These calculated values have been blurred a little, so none is exact.

Approximate HSE06 puts the E_rel (Ga site, GaAs atomic layer 2, main interface site = 0) for Ge in place of Al or Ga at the interface of Al0.5Ga0.5As on GaAs(001) (1.56×10¹⁴ per cm²) at 0.1 eV.
When Se in place of Ge or Si at the interface of Si0.75Ge0.25 on Si(110) (1.19×10¹⁴ per cm²) (remark: the alloy is an ordered stand-in) is treated with approximate r2SCAN, the dopant energy on the Si lattice site in the third Si atomic layer from the interface, relative to the primary interface site is 0.06 eV.
The entry for the Ge/Si(111) heterojunction with Te on an interfacial Ge or Si site (1.95×10¹⁴ atoms/cm²) records the approximate r2SCAN energy with respect to the main interfacial site when replacing Ge in the germanium interior as about 0.2 eV.
Entry for the GaP/Si(001) heterojunction with Cu incorporated interstitially at the interface (1.69×10¹⁴ atoms/cm²): approximate HSE06 ΔE vs. main interface site (Si site, atomic layer 1 of Si) = about 0.36 eV.
For reference, the approximate HSE06 energy at the N site in bulk GaN relative to the main interface site for C_N at the In0.25Ga0.75N/GaN(0001) interface (2.85×10¹⁴ atoms/cm²) is about 0.14 eV.
Turning to Ga_Ge or Ga_Si at the interface between Si and the Si0.75Ge0.25(001) substrate (1.66×10¹⁴ atoms/cm²) (remark: the alloy is an ordered stand-in), the approximate r2SCAN energy of the impurity replacing Ge in the third atomic layer of Si0.75Ge0.25 with respect to the main interface site amounts to 0.0 eV.
Applied to As_N at the AlN/GaN(0001) interface (2.85×10¹⁴ atoms/cm²), approximate HSE06 gives the E_rel (N site, GaN atomic layer 2, main interface site = 0) as 0.00 eV.
